Dy<sub>2</sub>CdS<sub>4</sub> (Pnma), Zr<sub>Dy</sub> / ML-DD-RSH-CAM (remark: further charges may be stable; 4f levels left out) / (0/−1) CTL above the VBM 3.5 eV